Rh3Bi2Te2 (space group C2/m), neutral Bi vacancy, Bi-rich by ML-r²SCAN → E_form 1.6 eV